Read every value below as a machine-learned estimate of what the stated method would give, not as a calculation or measurement. Some random noise has been added.

The association energy for neutral pair from neutral constituents (positive means attraction) for Cr on Si's site next to Fe on Ge's site in zinc-blende SiGe (F-43m, an ordered alloy), according to ML-HSE06 hybrid DFT, is about 1.7 eV.
Next is a Cd dopant on a Ge site paired with a Nb dopant on a Si site (CdGe–NbSi) in zinc-blende SiGe (compositionally ordered alloy), where ML-HSE06 hybrid DFT puts the pairing energy (energy cost of separating the pair) for neutral defects at about 1.31 eV.
The ML-HSE06 hybrid DFT attachment energy (one extra neutral interstitial joining a neutral cluster, positive if bound) for one Pd atom in an interstitial position trapped by a vacancy whose nearest neighbours include three Sn in Si is 1.98 eV.
For interstitial Mo adjacent to a substitutional O atom in diamond-cubic Ge (Fd-3m, No. 227), the binding energy (positive if they attract) (between neutral defects) at the ML-HSE06 hybrid DFT level of theory is about 2.4 eV.
Note on the Mg$_{Si}$–Ta$_{Ge}$ complex in zinc blende Si$_{0.5}$Ge$_{0.5}$ (F$\bar{4}$3m, no. 216, ordered arrangement of the alloy atoms): E$_{bind}$ (positive = bound) for neutral pair from neutral constituents with ML-HSE06 hybrid DFT is 2.13 eV.
The ML-HSE06 hybrid DFT number for the binding energy E<sub>b</sub> (neutral pair from neutral constituents, positive if bound) of chromium at a substitutional site paired with sodium at a substitutional site (CrGe–NaGe) in Ge is 1.0 eV.
